ML-r²SCAN predicts that CaBa₃Cl₄F₄ (P4mm) has an electron effective mass m* of 0.6 m₀.

ML-r²SCAN gives Li3Y(BO3)2 (C2) an electron effective mass m* of 0.7 m₀.

ML-r2SCAN+rVV10 predicts that C5H22B11NSn (P-1) has an electron effective mass m* of 5 m₀.

ML-r²SCAN gives C₁₆H₁₅F₃N₂S (P1̄) an electron effective mass m* of 7 m₀.